Surrogate-model predictions

formula; method; remark; result
ditantalum silicide (101) [I4/mcm] covered by silver subfluoride (01-11) [P-3m1]; ML-predicted r²SCAN+rVV10; -; separation work 2.5 J m-2
uranium trioxide (110) [Pm-3m] covered by YAg(110) [Pm-3m]; ML-predicted r²SCAN+rVV10; this method failed a lab check: work of separation; separation work 2.57 J m-2
cerium(001)/lithium gallate (010) (β-NaFeO2 structure) interface; ML-predicted r²SCAN+rVV10; this method failed a lab check: a work of adhesion's change between two substrates; ideal work of separation (W_sep) 2.36 J m-2
rhodium(110) [Fm-3m] covered by Zr3Si(110) [P4_2/n]; ML-predicted r²SCAN+rVV10; -; separation work 5.72 J m-2
germanium(111) [Fd-3m] covered by trimolybdenum silicide (111) [Pm-3n]; ML-predicted r²SCAN+rVV10; this method failed a lab check: work of separation; separation work 3.41 J m-2
lithium(110) [Im-3m] covered by titanium(III) oxide (11-20) [R-3c]; ML-predicted r²SCAN+rVV10; -; separation work 1.38 J m-2
silicon carbide (100) [F-43m] covered by indium monotelluride (100) [Fm-3m]; ML-predicted r²SCAN+rVV10; this method failed a lab check: work of separation; separation work 2.72 J m-2
indium niobate (11-1) [P2/c] covered by trinickel silicide (100) [Pm-3m]; ML-predicted r²SCAN+rVV10; this method failed a lab check: work of separation; separation work 1.98 J m-2
Fm-3m NaBr(100) on P41212 TeO2(101); ML-predicted r²SCAN+rVV10; -; separation work 0.36 J m-2
yttrium disilicide (103) [I4_1/amd] covered by Ta2Ni(101) [I4/mcm]; ML-predicted r²SCAN+rVV10; -; separation work 4.12 J m-2
platinum(001)/Mo-terminated molybdenum diboride (0001) (rhombohedral molybdenum diboride structure) interface; ML-predicted r²SCAN+rVV10; this method has passed no lab check, and failed one on pairs that react; ideal work of separation (W_sep) 5.94 J m-2
Na2PtO2(001) [Immm] covered by tin dioxide (110) [P4_2/mnm]; ML-predicted r²SCAN+rVV10; -; separation work 1.13 J m-2